An isolated Ga solute atom in Au was studied in ML-r²SCAN, where its heat of solution with respect to the pure elemental solute equals -0.22 eV. Within ML-r2SCAN+rVV10, Fd-3m Bi2Sn2O7(110) on Fm-3m CdF2(110) (remark: this method failed a lab check) is found to have a work of separation of 0.95 J/m². PbHfO3/Ca0.5Sr0.5HfO3, coherently strained to (001)-oriented LaScO3 was studied in an ML model of a dielectric-dependent hybrid + spin-orbit coupling (remark: this method failed a lab check), where its conduction band offset (Sr0.5Ca0.5HfO3 relative to PbHfO3) equals 1.86 eV. Within ML-r2SCAN+rVV10 with HSE06 band edges, a R-3m KErS2(10-11)/C2/m Ga2O3(100) heterostructure (remark: 4f levels left out) is found to have a valence band offset (KErS2 relative to Ga2O3) of 2.13 eV. Within ML-HSE06 + spin-orbit coupling, Ga0.9375In0.0625As/GaP, coherently strained to (110)-oriented GaAs (remark: this method failed a lab check) is found to have a valence band offset (In0.0625Ga0.9375As relative to GaP) of 0.37 eV. HgSe/Zn0.1875Cd0.8125Se0.9375Te0.0625 on ZnTe(110) was studied in ML-HSE06 + spin-orbit coupling (remark: this method failed a lab check), where its conduction band offset (Zn0.1875Cd0.8125Se0.9375Te0.0625 relative to HgSe) equals 0.89 eV. As_Se in ZrSe3 (space group P2_1/m) was studied in ML-r2SCAN+rVV10 with HSE06 band edges (remark: further charges may be stable), where its (+/0) charge transition level above the VBM equals 0.11 eV. MoTeO2F6 (space group Cm) was studied in ML-r2SCAN+rVV10, where its heat of formation equals -2.30 eV atom⁻¹. the Pt(100)–1L GeSe interface was studied in ML-r2SCAN+rVV10 with HSE06 band edges (remark: this method failed a lab check), where its n-type SBH equals 0.82 eV. CuLuSe2 (space group Pnma) was studied in ML-r²SCAN, where its valence-band hole effective mass equals 0.75 mₑ. Within an ML model of a dielectric-dependent hybrid + spin-orbit coupling, β-Al0.75In0.5Ga0.75O3/β-Ga0.75Al1.25O3, coherently strained to (−201)-oriented β-AlGaO3 (remark: this method failed a lab check) is found to have a conduction band offset (β-Al1.25Ga0.75O3 relative to β-Al0.75In0.5Ga0.75O3) of 1.01 eV. YThB6Os (space group Pnnm) was studied in ML-GGA-PBEsol, where its bulk modulus K equals 218 GPa.